{"formula": "Pt₃Sn contact to F-terminated diamond(100)", "xc": "ML-DFT (r2SCAN)", "interface energy [J/m²]": -2.93}
{"formula": "CuCdZnMgP₂Br₂", "sg": "Pna2₁", "xc": "ML-r2SCAN+rVV10", "mean electron effective mass [electron masses]": 0.48}
{"formula": "PbRb₂Br₃Cl₃", "sg": "C2/m", "xc": "ML-hybrid DFT (HSE06)", "electronic permittivity": 3.33}
{"formula": "U₄Zr₅C₉ (uranium zirconium carbide)", "sg": "P3̄1m", "xc": "ML-DFT (r2SCAN)", "predicted band gap [eV]": 0.00}
{"formula": "(100) intermetallic MoNiRh surface", "sg": "Imm2", "xc": "ML-DFT (r2SCAN)", "work function [eV]": 4.87}
{"formula": "C3H9In", "sg": "Amm2", "xc": "ML-hybrid DFT (HSE06)", "electronic permittivity": 2.61}
{"formula": "a-IGZO (Zn:Ga:In = 84:11:5)", "xc": "ML-r2SCAN+rVV10", "remark": "a learned potential made the glass", "Young's modulus [GPa]": 91}
{"formula": "Li₆Zr₂N (lithium zirconium nitride)", "sg": "P3̄m1", "case": "(101̄0) facet", "xc": "ML-DFT (r2SCAN)", "surface energy [J/m²]": 0.63}
{"formula": "SrLaAgSe₃ (strontium lanthanum silver selenide)", "sg": "Cmcm", "case": "lanthanum on the strontium site (La_Sr), in the growth that favours it most", "xc": "ML-r2SCAN+rVV10 with HSE06 band edges", "remark": "further charges may be stable", "formation energy with Fermi level in mid gap [eV]": 0.44}
{"formula": "SrCa₂Sn₂O₇ (strontium calcium tin oxide)", "sg": "I4/mmm", "xc": "ML-DFT (r2SCAN)", "shear modulus [GPa]": 82}
{"formula": "La5Y4Te3As5P", "sg": "C2/m", "xc": "ML-r2SCAN+rVV10", "bulk modulus [GPa]": 72}
{"formula": "molybdenum disulfide monolayer supported on cadmium(0001)", "xc": "ML-r2SCAN+rVV10 with HSE06 band edges", "remark": "this method failed a lab check", "electron barrier [eV]": 0.23}